Predictions of a model fitted to DFT for possibly hypothetical materials (not calculations).

compound	theory	remark	density [g/cm³]
amorphous indium gallium hafnium oxide (Ga/(In+Ga+Hf) = 0.23, Hf/(In+Ga+Hf) = 0.16)	ML-r²SCAN+rVV10	a learned potential made the glass	7.0
amorphous Si63C28P9 oxide	ML-r²SCAN+rVV10	a learned potential made the glass	2.3
a-S-Te-Si (25 at.% Te and 5 at.% Si, balance S)	ML-r²SCAN+rVV10	a learned potential made the glass	3.2
a-P-S-Ge-Te (16 at.% S, 13 at.% Ge and 5 at.% Te, balance P)	ML-r²SCAN+rVV10	a learned potential made the glass	3.1
a-S-Si-Se-As (25 at.% Si, 24 at.% Se and 20 at.% As, balance S)	ML-r²SCAN+rVV10	a learned potential made the glass	2.9
amorphous Ta47Al23Au21B9 oxynitride with 20% N	ML-r²SCAN+rVV10	a learned potential made the glass	7.3
a-Sb-Hf-Te (33 at.% Hf and 29 at.% Te, balance Sb)	ML-r²SCAN+rVV10	a learned potential made the glass	8.3
amorphous In44Sn21Zn18Al17 oxide	ML-r²SCAN+rVV10	a learned potential made the glass	6.1